Estimates, from a fitted model

# ML-estimated c-axis lattice constant [Å]; ML-estimated Debye temperature θ_D [K]; ML-estimated rigidity modulus [GPa]; ML-estimated formation energy [eV/atom]; ML-estimated melting point T_m [K]
K10Al9H25 (P63/mcm): 7.74, 349, 12.3, -0.24, 640
trigonal Ti0.08Hf0.92Te2 (P-3m1, No. 164): 8.41, 169, 20.2, -0.9, 1569
rhombohedral Ce5Ga9 (R-3m, No. 166): 7.56, 280, 46.5, -0.69, 1677
rhombohedral La0.3Ba0.7Fe0.75Co0.25O3 (R-3c, No. 167): 17.11, 405, 64, -2.4, 1594
hexagonal AgCeF4 (P-6, No. 174): 6.21, 290, 28.1, -3.4, 1273
RbSrF3 (I4/mcm): 11.31, 291, 21.6, -3.7, 1354
rhombohedral Sr2Nb6S11 (R-3c, No. 167): 16.18, 346, 51, -1.5, 1862
tetragonal Na5Eu4Si4O16F (I-4, No. 82): 6.27, 439, 46.6, -3.1, 1636
DyAlSn5 (P4/mmm): 13.06, 219, 25.6, -0.33, 909
hexagonal Cu8.996Pd1.04In0.0296Sn2.9344 (P6_3/m, No. 176): 6.04, 284, 42.4, -0.13, 1084
hexagonal GaPb (P6_3/mmc, No. 194): 9.51, 138, 15.4, 0.01, 390
tetragonal ErSBr (P4/nmm, No. 129): 13.10, 187, 16.2, -2.3, 1554
CsTaF6 (R-3): 8.33, 145, 6.9, -3.4, 592
rhombohedral Gd3Nb3O14Zn2 (R-3m, No. 166): 12.42, 415, 62, -3.1, 1789
tetragonal Pb0.25Ba0.75Zn0.283Nb0.567Ti0.15O3 (P4mm, No. 99): 8.27, 361, 55, -2.8, 1619
hexagonal NiSnSi4 (P-6m2, No. 187): 11.89, 396, 48.2, -0.10, 988